Values estimated by a neural network for known or invented materials:

Calculations on amorphous SiO2/HfO2 with an oxide layer of 75% Ba and 25% Sr with ML-r2SCAN meta-GGA (remark: a learned potential made the glass; this method failed a lab check; the HfO2 is largely crystalline) yield a ΔV_T of -1.325 V.

Calculations on bilayer WSe2 with ML-r²SCAN+rVV10 (remark: this method failed a lab check) yield a work of separation of 0.350 J m⁻².

Calculations on a cubic Nb3Pt(100)/tetragonal copper gallium diselenide (101) stack with ML-r²SCAN+rVV10 (remark: this method failed a lab check) yield a work of separation of 2.56 J m⁻².

With ML-r²SCAN with HSE06's shift, we obtain for amorphous Ba0.4Ga0.1Ge0.26Si0.24 (remark: a learned potential made the glass; this method failed a lab check) an estimated Tauc optical gap of 1.68 eV.